Estimates, from a fitted model

For each compound: ML-estimated bandgap [eV]; ML-estimated formation enthalpy [eV/atom]; ML-estimated average volume per atom [Å³]; ML-estimated point of fusion [kelvin]; ML-estimated highest zone-center phonon frequency [cm⁻¹]
Ge2Sb2Te4O0.02Se0.98: 0.58 -0.20 28.7 769 206
Fe3CoAlS7: 0.53 -0.73 16.93 1370 428
DySBr0.75Cl0.25: 3.39 -2.33 27.7 1452 322
potassium iron tantalum oxide (KFe2TaO5): 2.15 -2.27 12.71 1697 800
HgEuGeTe4: 1.18 -0.66 32.8 941 223
rubidium hafnium chloride: 5.25 -2.30 29.1 1057 325
calcium strontium oxide (Ca0.05Sr0.95O2): 4.45 -2.23 14.05 1544 846
chromium indium copper sulfide (Cr0.08In0.92CuS2): 1.51 -0.62 21.0 1284 351